Estimates, from a fitted model

Columns: ML-estimated band gap [electron-volts]; ML-estimated static dielectric constant
K2Sc4Cu4S9 is 1.6 16.6
GdAl2BiO6 is 4.1 31.9
SnPbSe3 (Pnma) is 0.66 35.7
HfS1.85Te0.15 is 1.2 27.5
AlAs0.9P0.1O4 is 6.4 5.1
Ge0.5Te0.2Pb0.5Se0.8 is 0.70 38.4
CsSn2AsSe3S3 is 2.0 15.7
CrNa2S7Sb2 (P2_1/c, monoclinic) is 1.4 14.8
Ta0.5Hf0.5N1.1O0.9 is 2.1 29.3
Ba0.93Eu0.001ClI1.069 is 5.8 8.4
SrCd1.9Se0.1As2 is 0.76 19.6
Cs2RbBiCl6 is 3.3 9.7
FeAs2S4 is 1.2 15.3
V2Te0.3O2.7 is 0.33 19.8
Ce2SrIrO6 is 0.8 19.3
Nd2ZnGe4O12 is 4.7 11.0
CuTeI is 1.4 10.8
AlTl2InSe4 is 1.6 23.9
KGd0.96In0.04S2 (R-3m, rhombohedral) is 3.7 11.7
BaZnS0.9Se0.1O is 3.6 13.4
Rb2Ga2GeS6 is 3.2 8.0
In5Te8S is 1.0 20.9
NaFeSeO is 1.2 11.2
Na2Cd2.85Mg0.15Te4 is 1.9 12.8
Sb2S2.67Se0.33 is 1.5 84
Y0.03Sn0.97O2 is 3.9 12.8
SrCa2P2 is 2.2 13.2
Ba2As1.47Bi0.53Se5 (P2_1, monoclinic) is 1.2 25.8
CeHfMnO6 is 2.2 25.5
Na2Zn0.9Cd0.1SnS4 is 2.6 8.3
B2ZnS4O16 is 6.9 5.3
TlBi0.56Sb0.44Te2 is 0.11 206